Neural-network predictions for materials that may not exist (not first-principles results):

Q: What does ML-r2SCAN with HSE06 band edges give for N at the Se position (N_{Se}) in RhSbSe [P213, no. 198] (remark: further charges may be stable)?
A: The (0/-) defect level above the top of the valence band is 0.60 eV.

Task: estimate the ML-DD-RSH-CAM result for N at the Se position (N_{Se}) in Ag2CdGeSe4 [I-42m, no. 121] (remark: further charges may be stable).
Answer: (0/-) defect level above the top of the valence band 0.48 eV